Surrogate-model predictions for real and hypothetical materials (not simulated directly).

We ran ML-r²SCAN on LiNi2H3 (space group I4/mmm) and found that its shear modulus is 60 GPa.